ML estimates for possibly hypothetical materials:

With ML-r2SCAN, we obtain for trigonal CuTiO$_{3}$ in P$\bar{3}$m1 a lead of parallel spins over the best other order of -8 meV per magnetic atom.
With ML-r2SCAN+U, we obtain for rhombohedral RbCo$_{4}$Se$_{8}$ in R$\bar{3}$m a lead of parallel spins over the best other order of -1 meV per magnetic atom.